Surrogate-model predictions

Formula; Functional; Work of separation per unit area [J m⁻²]
tetragonal V3B2(100) on cubic HoHg(100); ML-estimated r2SCAN+rVV10; 3.64